formula, symmetry, case, method, remark, result
ZrNi2Ga/InGaAs2(001) stack, -, -, ML-r²SCAN, -, interface energy 0.30 J/m^2
amorphous Cu50Bi35W15 oxide, -, -, ML-r²SCAN+rVV10, a learned potential made the glass, Young's modulus 50.6 GPa
amorphous Si74La23Ti3 oxide, -, -, an ML model of a learned potential, -, mass per unit volume 3.19 g/cc
Ta5Mn3S12 (tantalum manganese sulfide), R3, (21-31) surface plane, ML-r²SCAN, -, E_surf 0.64 J/m^2
R-3c lanthanum aluminate (01-12)/I-42d CuBSe2(101), -, -, ML-r²SCAN+rVV10 with HSE06 band edges, -, ΔEv (LaAlO3 relative to CuBSe2) -2.00 eV
V3B2 on H-terminated diamond(001), -, -, ML-r²SCAN with HSE06 band edges, this method failed a lab check, electron injection barrier 4.75 eV
In2AgAsSe2, Cm, (010) surface plane, ML-r²SCAN+rVV10, -, E_surf 0.53 J/m^2
Ba2AlGe2 (barium aluminum germanide), C2/m, -, ML-r²SCAN, -, predicted VBM–CBM gap 0.00 eV
monolayer HfSe2 on ZrSiS, -, -, ML-r²SCAN+rVV10 with HSE06 band edges, this method failed a lab check, electron injection barrier 0.28 eV
a-InAsSe (atomic ratio In:As:Se = 5:37:58), -, -, ML-r²SCAN with HSE06's shift, a learned potential made the glass; this method failed a lab check, predicted Tauc gap 1.50 eV
amorphous Sc85Te15 oxide, -, -, ML-r²SCAN, a learned potential made the glass, predicted energy gap including band tails 3.34 eV
Ba2TeS, R-3m, -, ML-r²SCAN+rVV10, -, incompressibility 38.2 GPa
LuSeBr, Pmmn, -, ML-r²SCAN+D4, -, G 17.1 GPa
"a-Si–La–O–N (33 at.% Si, 2.5 at.% La, 54.2 at.% O and 10.3 at.% N)", -, -, ML-r²SCAN, a learned potential made the glass, predicted energy gap including band tails 3.64 eV
ZrLi2GeS4, P2/m, -, ML-HSE, -, predicted VBM–CBM gap 0.60 eV
Fe12Rb3KSe8S24F24, P-3m1, at T = 300 K, ML-r²SCAN+U, -, lattice thermal conductivity κl in the absence of isotopic disorder 1.09 W/m-K